Machine-learning estimates, not calculations

ML-r²SCAN+rVV10 run on InN(0001)A/cubic GaN(111)A finished: interfacial work of separation = 2.4 J m⁻²
ML-r²SCAN+rVV10 run on P4/mmm TiAlN2(001) [rock salt (100)] on Fd-3m Ge(100) (remark: this method failed a lab check: work of separation) finished: interfacial work of separation = 2.14 J m⁻²
ML-r²SCAN+rVV10 run on Sc2C(0001)/Cu(100) finished: interfacial work of separation = 3.19 J m⁻²
ML-r²SCAN+rVV10 run on RuAl(100)/Sr(10-10) finished: interfacial work of separation = 2.63 J m⁻²
ML-r²SCAN+rVV10 run on I-4 Ni3P(100) on F-43m ZnTe(100) (remark: this method failed a lab check: work of separation) finished: interfacial work of separation = 1.4 J m⁻²
ML-r²SCAN+rVV10 run on Pm-3m LaMg(110) on I4/mcm Mo2B(001) finished: interfacial work of separation = 2.92 J m⁻²
ML-r²SCAN+rVV10 run on Fm-3m HfN(100) on R-3m AgInO2(01-12) (remark: this method failed a lab check: work of separation) finished: interfacial work of separation = 3.08 J m⁻²
ML-r²SCAN+rVV10 run on MnAs(10-10)/NiS(11-20) finished: interfacial work of separation = 1.28 J m⁻²
ML-r²SCAN+rVV10 run on ZrGe(010)/NbAu2(10-11) finished: interfacial work of separation = 3.02 J m⁻²
ML-r²SCAN+rVV10 run on Sn(101)/MgTe(10-10) (remark: this method failed a lab check: work of separation) finished: interfacial work of separation = 0.47 J m⁻²
ML-r²SCAN+rVV10 run on RhSi(100)/ZrNi3(10-11) finished: interfacial work of separation = 3.84 J m⁻²
ML-r²SCAN+rVV10 run on ZrTe(10-10)/La2BiO2(103) finished: interfacial work of separation = 0.71 J m⁻²
ML-r²SCAN+rVV10 run on LaGa2(10-11)/Cu2ZnSiTe4(110) (remark: this method failed a lab check: work of separation) finished: interfacial work of separation = 1.06 J m⁻²
ML-r²SCAN+rVV10 run on SrZnO2(100)/MgPSe3(0001) finished: interfacial work of separation = 0.31 J m⁻²
ML-r²SCAN+rVV10 run on Zr3AlN(010)/PtSe2(0001) finished: interfacial work of separation = 2.74 J m⁻²
ML-r²SCAN+rVV10 run on GeS(001)/Li2CeP2(0001) finished: interfacial work of separation = 0.34 J m⁻²